Estimated by a model fitted to DFT

According to ML-HSE06, the complex formed by a rhenium substitutional on silicon and potassium at an interstitial site in low quartz (silica) has a pairing energy (energy released on pairing) for Re(Si)′ + K(i)′ → (Re(Si)–K(i))′′ of 0.61 eV.
According to estimated HSE06, the complex formed by a lithium substitutional on carbon and a titanium substitutional on carbon in 4H-silicon carbide [P6_3mc] has a pairing energy (energy released on pairing) for Li(C)′′′ + Ti(C)^{×} → (Li(C)–Ti(C))′′′ of 0.42 eV.
At the ML-estimated HSE06 level, interstitial C next to interstitial Cu in diamond cubic Si [Fd-3m] shows a pairing energy (energy released on pairing) for neutral defects of 1.4 eV.
According to ML-estimated HSE06, the complex formed by a lutetium substitutional on hafnium and a vacancy on the hafnium sublattice in monoclinic hafnia has a pairing energy (energy released on pairing) for Lu(Hf)′ + V(Hf)′′′′ → (Lu(Hf)–V(Hf))′′′′′ of -0.67 eV.
At the ML-predicted HSE06 level, interstitial C next to interstitial F in MgO [Fm-3m] shows a pairing energy (energy released on pairing) for C(i)′ + F(i)′ → (C(i)–F(i))′′ of 0.08 eV.
At the surrogate HSE06 level, Hf(i) migration in monoclinic zirconium dioxide (charge state 0) shows a migration barrier of 2.45 eV.
At the estimated r²SCAN level, He(i) migration in β-gallium(III) oxide (charge state 0) shows a migration barrier of 0.55 eV.
At the surrogate r²SCAN level, Ta(i) migration in orthorhombic disilicon dinitride oxide (charge state +3) shows a migration barrier of 1.22 eV.
According to ML-predicted HSE06, the complex formed by a beryllium substitutional on indium and a hafnium substitutional on indium in bixbyite indium(III) oxide [Ia-3] has a pairing energy (energy released on pairing) for neutral defects of 1.99 eV.
At the ML-HSE06 level, the complex formed by a phosphorus substitutional on oxygen and lithium at an interstitial site in rutile tin dioxide shows a pairing energy (energy released on pairing) for P(O)^{•••} + Li(i)^{•} → (P(O)–Li(i))^{••••} of -0.67 eV.
According to surrogate HSE06, the complex formed by an arsenic substitutional on nitrogen and a tin substitutional on aluminum in aluminum nitride (AlN) (remark: shallow levels aren't counted) has a (+/−) defect level above the top of the valence band of 4.29 eV.
At the ML-estimated HSE06 level, the complex formed by a fluorine substitutional on nitrogen and beryllium at an interstitial site in c-boron nitride shows a pairing energy (energy released on pairing) for neutral defects of 2.82 eV.
At the surrogate HSE06 level, the complex formed by an arsenic substitutional on oxygen and a tungsten substitutional on aluminum in corundum (aluminum oxide) (remark: shallow levels aren't counted) shows a (−/2−) defect level above the top of the valence band of 6.99 eV.
According to ML-HSE06, Ag on W's site next to In on W's site in 2H-WSe2 [P63/mmc] has a pairing energy (energy released on pairing) for n-type limit, EF = Ec of -0.99 eV.
At the ML-estimated HSE06 level, the complex formed by a silicon substitutional on germanium and manganese at an interstitial site in tetragonal germania shows a pairing energy (energy released on pairing) for Si(Ge)^{×} + Mn(i)^{×} → (Si(Ge)–Mn(i))^{×} of 0.17 eV.
At the ML-predicted HSE06 level, Mo(i) migration in zinc oxide (ZnO) (charge state +2) shows a migration barrier of 1.06 eV.
According to ML-HSE06, I on C's site next to O on C's site in C [Fd-3m] has a pairing energy (energy released on pairing) for I(C)^{••} + O(C)^{•} → (I(C)–O(C))^{•••} of 3.14 eV.
According to ML-predicted HSE06, the complex formed by a cadmium substitutional on gallium and a silicon substitutional on arsenic in gallium arsenide (GaAs) has a pairing energy (energy released on pairing) for Cd(Ga)′ + Si(As)′ → (Cd(Ga)–Si(As))′′ of -0.58 eV.
At the surrogate HSE06 level, La on Zr's site next to Zr on O's site in HfZrO4 [Pc] (an ordered alloy) shows a pairing energy (energy released on pairing) for neutral defects of 3.8 eV.
According to estimated HSE06, the complex formed by chlorine at an interstitial site and cobalt at an interstitial site in gallium nitride (GaN) has a pairing energy (energy released on pairing) for Cl(i)^{×} + Co(i)^{•} → (Cl(i)–Co(i))^{•} of 0.65 eV.
At the surrogate HSE06 level, the complex formed by a gallium substitutional on hafnium and a strontium substitutional on silicon in hafnon (hafnium silicate) (remark: shallow levels aren't counted) shows a (−/2−) defect level above the top of the valence band of 2.5 eV.
At the ML-estimated r²SCAN level, V(Si)-mediated Sn(Si) diffusion in orthorhombic nickel monosilicide shows a migration barrier of 1.85 eV.
According to surrogate r²SCAN, V(O)-mediated N(O) diffusion in rhombohedral lithium tantalate (charge state +3) has a migration barrier of 1.69 eV.